ML-r2SCAN+rVV10 predicts that WC-terminated W2C(110) covered by Mo(110) (remark: this method failed a lab check) has a work of separation of 5.04 J/m².
ML-r2SCAN+U gives a neutral oxygen monovacancy (V_O) in Ca2NiIrO6 (P2_1/c, no. 14) (O-rich) a defect formation energy of 3.21 eV.
ML-r2SCAN predicts that GdAgS2 (P41212) has a static permittivity of 16.1.
ML-r2SCAN gives a Mo3Ga contact to GaP(001) an interface energy of 1.22 J/m².
ML-HSE06 gives Cr8HfRh15O32 (P1, no. 1) an estimated band gap of 1.41 eV.
ML-r2SCAN+rVV10 with HSE06 band edges predicts that Ag(110) (Fm-3m)/HgCdO2(100) (C2/m) (remark: this method failed a lab check) has an electron barrier of 0.08 eV.
ML-HSE06 gives C12H14P4O5 (P-1) an estimated band gap of 4.78 eV.
ML-r2SCAN+rVV10 predicts that a neutral V vacancy in TaV3SiTe4 (Ama2) (V-rich) has a defect formation energy of 2.59 eV.
ML-r2SCAN+U predicts that a neutral cadmium monovacancy (V_Cd) in CdNiSb2O7 (P2_1/c, no. 14) (Cd-rich) has a defect formation energy of 6.36 eV.
ML-HSEsol gives MgLu16Ge7Te32 (I-4) an estimated band gap of 0.96 eV.
ML-r2SCAN gives AlZn3Bi8Pd36 (C2/m, no. 12) a bulk modulus of 147 GPa.
ML-r2SCAN predicts that a Ti3InN(110) slab (Cmmm, no. 65) has a work function of 4.00 eV.
ML-r2SCAN predicts that Ni4OsPt2Rh2 (F222, no. 22) has a bulk modulus of 254 GPa.
ML-r2SCAN+rVV10 predicts that ScO(NO3) (P-1, no. 2) (at T = 300 K) has an isotopically pure lattice thermal conductivity of 2.47 W/(m K).
ML-r2SCAN gives amorphous Hf0.59Ge0.41O2 (remark: a learned potential made the glass) a static dielectric constant of 13.5.
ML-HSE06 gives an antimony substitutional on germanium (Sb_Ge) in celsian-type BaAl2Ge2O8 (remark: further charges may be stable) a transition level above valence band (0/-1) of 4.13 eV.
ML-r2SCAN gives Ga5P3Se2O (Pmm2) (at 300 K) an isotopically pure lattice thermal conductivity of 13.1 W/(m K).
ML-r2SCAN+rVV10 with HSE06 band edges gives Pt3Ge2(100) (Pnma)/BaF2(110) (Fm-3m), lattice match 3 (remark: this method failed a lab check) an electron barrier of 3.60 eV.
ML-r2SCAN+rVV10 gives amorphous ZrLaOxNy (Zr:La = 53:47, O:N = 72:28) (remark: a learned potential made the glass) a density of 5.84 g/cm³.
ML-r2SCAN+rVV10 with HSE06 band edges predicts that Pmn21 Cu2MgSiSe4(110) on Pm-3m BaSnO3(110) has a valence offset (film less substrate) of 2.43 eV.
ML-HSE06 predicts that C12H10NiI4O10 (C2/c) has an estimated band gap of 3.19 eV.
ML-r2SCAN+rVV10 predicts that polar orthorhombic hafnia-structured HfO2(210) covered by TiN(001) (remark: this method failed a lab check) has a work of separation of 1.27 J/m².
ML-r2SCAN gives the (Cu_Co + Co_Cu) defect complex in CuCo2S4 (Fd-3m, no. 227) (charge: 0) an energy to exchange two nearby atoms of 1.05 eV.
ML-HSE06 + SOC gives the ZnSeTe (Te content 93.75%)/InAlSb (In content 6.25%) heterojunction, pseudomorphic on ZnSe0.0625Te0.9375(110) (remark: this method failed a lab check) a hole barrier from the first layer into the second of -0.59 eV.
ML-r2SCAN+rVV10 predicts that the (010) surface of Pb3SnAu4 (Pmm2) has a surface energy of 0.71 J/m².
ML-r2SCAN gives amorphous Si45Ta44La11 oxide (remark: a learned potential made the glass) a formation energy of -3.03 eV/atom.
ML-r2SCAN+rVV10 gives amorphous H23O8Si32Zr37 (mass density 2.292 g cm⁻³) (remark: a learned potential made the glass) a formation energy of -0.75 eV/atom.
ML-r2SCAN on a learned potential's paths predicts that migration of the yttrium interstitial in CaLa5Y6 (C2/m, no. 12) (path: the easiest) has a migration barrier of 0.35 eV.
ML-HSE06 gives the (1-31) surface of Cs4CuGe2O7 (P-1) (from the bulk band edges) an ionization potential of 4.75 eV.
ML-r2SCAN+rVV10 gives a-In–Zn–P–Ge–O (23.8 at.% In, 12.7 at.% Zn, 2.9 at.% P, 1.6 at.% Ge and 58.9 at.% O) (remark: a learned potential made the glass) a density of 6.15 g/cm³.
ML-r2SCAN+rVV10 with HSE06 band edges gives 1L-Bi2Se3 supported on Bi(01-12) (remark: this method failed a lab check) an electron barrier of -0.75 eV.
ML-r2SCAN gives TiV2C3 (Immm, no. 71) a shear modulus of 223 GPa.